Approximate values from a learned model (not first-principles results)

[ML-r²SCAN+rVV10] glassy 65.5TiO₂-19Al₂O₃-15.5HfO₂ (mol%) (remark: a learned potential made the glass): formation energy per atom = -3.34 eV atom⁻¹
[ML-r²SCAN+rVV10] glassy Sb₃₁Te₁₇Se₅₂ (remark: a learned potential made the glass): formation energy per atom = -0.10 eV atom⁻¹
[ML-r²SCAN+rVV10] amorphous La43Ti23Pb19Si15 oxide (remark: a learned potential made the glass): formation energy per atom = -3.22 eV atom⁻¹
[ML-r²SCAN+rVV10] glassy Ge₄₆Sn₁₅Ga₂₇Se₁₂ (remark: a learned potential made the glass): formation energy per atom = 0.02 eV atom⁻¹
[ML-r²SCAN+rVV10] glassy As₂Ag₁S₉₇ (remark: a learned potential made the glass): formation energy per atom = 0.06 eV atom⁻¹
[ML-r²SCAN+rVV10] glassy As₈Sb₁₄Te₇₈ (remark: a learned potential made the glass): formation energy per atom = 0.08 eV atom⁻¹
[ML-r²SCAN+rVV10] amorphous Si59N41 at 2.671 g/cm³ (remark: a learned potential made the glass): formation energy per atom = -0.64 eV atom⁻¹
[ML-r²SCAN+rVV10] glassy 85TeO₂-15PbO (mol%) (remark: a learned potential made the glass): formation energy per atom = -1.12 eV atom⁻¹
[ML-r²SCAN+rVV10] glassy H₃₈Sr₃₂C₁₄Al₁₆ (ρ = 2.273 g/cm³) (remark: a learned potential made the glass): formation energy per atom = -0.42 eV atom⁻¹
[ML-r²SCAN+rVV10] glassy Al₀.₅₅Si₀.₂₆Y₀.₁₃B₀.₀₆O₀.₆₅₂N₀.₆₅₂ (remark: a learned potential made the glass): formation energy per atom = -2.21 eV atom⁻¹
[ML-r²SCAN+rVV10] glassy 86.4SnO₂-9.7B₂O₃-4In₂O₃ (mol%) (remark: a learned potential made the glass): formation energy per atom = -1.82 eV atom⁻¹
[ML-r²SCAN+rVV10] glassy Si₂₇S₃₇Se₃₆ (remark: a learned potential made the glass): formation energy per atom = -0.43 eV atom⁻¹
[ML-r²SCAN+rVV10] glassy Sb₃₂Te₅₁Ga₁₇ (remark: a learned potential made the glass): formation energy per atom = -0.11 eV atom⁻¹
[ML-r²SCAN+rVV10] glassy Si₀.₆₂Hf₀.₂₈B₀.₁O₁.₁₂₁N₀.₅₅₂ (remark: a learned potential made the glass): formation energy per atom = -2.42 eV atom⁻¹
[ML-DFT-r2SCAN] amorphous Fe25Co37B38 (remark: a learned potential made the glass): formation energy per atom = -0.05 eV atom⁻¹
[ML-r²SCAN+rVV10] amorphous Si30Bi2Se55Te13 (remark: a learned potential made the glass): formation energy per atom = -0.31 eV atom⁻¹